Sc$_{5}$ZrTa$_{4}$ (No. 123) | ML-r²SCAN | optical dielectric constant (imaginary part, 633 nm) 15
CaRhGa (No. 62) | ML-r²SCAN | optical dielectric constant (imaginary part, 633 nm) 18
Hf2CrB2 (P4/mbm) | ML-r²SCAN | optical dielectric constant (imaginary part, 633 nm) 18
IrCuZn (No. 187) | ML-r²SCAN | optical dielectric constant (imaginary part, 633 nm) 22
Au$_{2}$NbPt (No. 123) | ML-r²SCAN | optical dielectric constant (imaginary part, 633 nm) 21
CaIrTe (No. 186) | ML-r²SCAN | optical dielectric constant (imaginary part, 633 nm) 9
ordered SrRh$_{2}$Ge$_{0.5}$Si$_{1.5}$ (No. 115) | ML-r²SCAN | optical dielectric constant (imaginary part, 633 nm) 12
La$_{7}$YCu$_{4}$Ge$_{12}$ (No. 5) | ML-r²SCAN | optical dielectric constant (imaginary part, 633 nm) 20
CoSn$_{3}$Ge$_{8}$Te$_{12}$ (No. 1) | ML-r²SCAN | optical dielectric constant (imaginary part, 633 nm) 33
Ti3Rh2BiGa3 (P-6m2) | ML-r²SCAN | optical dielectric constant (imaginary part, 633 nm) 25
LaNi$_{2}$Ge$_{2}$ (No. 129) | ML-r²SCAN | optical dielectric constant (imaginary part, 633 nm) 13
Li$_{3}$Zr$_{2}$Fe$_{2}$Rh$_{12}$Au (No. 123) | ML-r²SCAN | optical dielectric constant (imaginary part, 633 nm) 30